Rough figures, taken from calculations and perturbed at random

## β-SiC, Al-B pair (Al$_{\mathrm{Si}}$–B$_{\mathrm{C}}$)
approximate DFT-HSE06 results
remark: Al_Si(0) may not be converged
association energy for Al$_{\mathrm{Si}}^{0}$ + B$_{\mathrm{C}}^{0}$ ⇌ (Al$_{\mathrm{Si}}$–B$_{\mathrm{C}}$)$^{0}$ (positive = bound): 1.3 eV

## α-Al$_2$O$_3$, Ca-Si pair (Ca$_{\mathrm{Al}}$–Si$_{\mathrm{Al}}$)
approximate DFT-HSE06 results
trap level E$_t$ − E$_v$ (0/2−): 7.19 eV

## monoclinic HfO$_2$ in P2$_1$/c, Si-Ta pair (Si$_{\mathrm{Hf}}$–Ta$_{\mathrm{Hf}}$)
approximate DFT-HSE06 results
association energy for Si$_{\mathrm{Hf}}^{0}$ + Ta$_{\mathrm{Hf}}^{0}$ ⇌ (Si$_{\mathrm{Hf}}$–Ta$_{\mathrm{Hf}}$)$^{0}$ (positive = bound): 0.21 eV

## wurtzite GaN in P63mc, Si on Ga's site next to interstitial H
approximate DFT-HSE06 results
association energy for neutral pair from neutral constituents (positive = bound): 0.61 eV